Estimated by a model fitted to DFT

At the ML-predicted r2SCAN+rVV10 level, a Cu (111) coating on LaAlO3 (11−20) (remark: this method failed a lab check: a work of adhesion's change between two substrates) shows an interfacial work of separation of 1.04 J/m².

According to ML-predicted r2SCAN+rVV10, TaN (10-10) (P-6m2) on top of ZrS (001) has an interfacial work of separation of 1.45 J/m².

According to ML-predicted r2SCAN+rVV10, In (001) on top of Fe3Al (110) has an interfacial work of separation of 2.22 J/m².

At the ML-predicted r2SCAN+rVV10 level, Pnma GeS(100) on R-3m Sb2Te3(0001) shows an interfacial work of separation of 0.32 J/m².

According to ML-predicted r2SCAN+rVV10, NiSi (011) on top of NiSb (10-10) has an interfacial work of separation of 2.37 J/m².

According to ML-predicted r2SCAN+rVV10, TmTl (100) on top of MgIn2S4 (100) (remark: this method failed a lab check: work of separation) has an interfacial work of separation of 3.23 J/m².

According to ML-predicted r2SCAN+rVV10, YVO4 (110) on top of Ba2BiSbO6 (0001) has an interfacial work of separation of 0.63 J/m².

According to ML-predicted r2SCAN+rVV10, TiAl(101) on V-ended V3Si(001) (A15 structure) (remark: this method has passed no lab check, and failed one on pairs that react) has an interfacial work of separation of 3.82 J/m².